Within ML-r2SCAN shifted to the HSE06 gap, AuBe2AlSe4 (space group I-42m) is found to have a direct absorption at 589 nm of 0 per μm. Sr2Mn2F7 (space group C2/m) was studied in ML-r2SCAN shifted to the HSE06 gap, where its direct absorption at 589 nm equals 0 per μm. Within ML-r2SCAN shifted to the HSE06 gap+SOC, K5U2O4F9 (space group C2/c) is found to have a direct absorption at 589 nm of 0 per μm. Within ML-r2SCAN+rVV10 shifted to the HSE06 gap, RbSrV2Se6S2 (space group P-31m) is found to have a direct absorption at 589 nm of 9 per μm. Within ML-r2SCAN+rVV10 shifted to the HSE06 gap, Zn4S3Cl2 (space group I-4m2) is found to have a direct absorption at 589 nm of 0 per μm. Within ML-r2SCAN shifted to the HSE06 gap+SOC, UB2O6 (space group C2/c) is found to have a direct absorption at 589 nm of 0 per μm. Within ML-r2SCAN shifted to the HSE06 gap, SF3 (space group Fm-3m) is found to have a direct absorption at 589 nm of 0 per μm. NiMn2TeO6 (space group R3) was studied in ML-r2SCAN+U shifted to the HSE06 gap, where its direct absorption at 589 nm equals 0 per μm. Within ML-r2SCAN+U shifted to the HSE06 gap, CaDyFe4O7 (space group P21) is found to have a direct absorption at 589 nm of 0 per μm. EuMgB5O10 (space group P2_1/c) was studied in ML-r2SCAN shifted to the HSE06 gap, where its direct absorption at 589 nm equals 0 per μm. cryptomelane KMn6O12 (space group I4/m) was studied in ML-r2SCAN shifted to the HSE06 gap, where its direct absorption at 589 nm equals 1 per μm. Cs2Pt3Se4 (space group Fmmm) was studied in ML-r2SCAN+rVV10 shifted to the HSE06 gap, where its direct absorption at 589 nm equals 0 per μm.